Estimated by a model fitted to DFT

ML-r2SCAN+rVV10 predicts that a film of NbRu (110) [P4/mmm] on Ge (111) [Fd-3m] (remark: this method failed a lab check: work of separation) has a work of separation per unit area of 3.21 J/m2.

ML-r2SCAN+rVV10 predicts that a film of Mo<sub>3</sub>B<sub>2</sub> (201) [P4/mbm] on LaS (100) [Fm-3m] has a work of separation per unit area of 1.9 J/m2.

ML-r2SCAN+rVV10 gives a film of CuAu<sub>3</sub> (111) [Pm-3m] on Zr (10-11) [P6<sub>3</sub>/mmc] a work of separation per unit area of 3.69 J/m2.

ML-r2SCAN+rVV10 predicts that a film of TiC (100) [Fm-3m] on YSi<sub>2</sub> (10-10) [P6/mmm] has a work of separation per unit area of 1.9 J/m2.